Estimates only: a machine-learned model predicted what each named method would give, and no value below is a calculation or measurement. Some random noise has been added.

In the case of an interface holding Mn impurities at 1.4e15 cm⁻² between Zr(0001) and Ti-ended TiB₂(0001) (remark: this method has passed no lab check, and failed one on pairs that react), the relaxed work of separation from ML-estimated r2SCAN+rVV10 is about 5.12 J/m^2.
The ML-estimated r2SCAN+rVV10 functional places the relaxed film-substrate work of separation for Pb(001) deposited over Zr at a coverage of 1.38 ML on NiSi(011) (remark: this method has passed no lab check, and failed one on pairs that react) at 2.2 J/m^2.
The entry for the TiN(001)/Al-ended Ti₂AlC(0001) stack with 11.4 atoms/nm² of H between the layers (remark: not checked against measurements) records the ML-estimated r2SCAN meta-GGA work of separation as 0.6 J/m^2.
With ML-estimated r2SCAN meta-GGA, the film-substrate work of separation (including relaxation, with the impurity remaining on the surface where it is more stable) for Ag(111) deposited over F at a coverage of 0.90 ML on Ti₅Si₃(10-10) (remark: not checked against measurements) is 0.2 J/m^2.
If ML-estimated r2SCAN meta-GGA is used for Pd(001) bonded to RuO₂(101) with S at 9.6 atoms per nm² in between (remark: not checked against measurements), the resulting relaxed work of separation (impurity left on the energetically preferred surface) is 0.46 J/m^2.
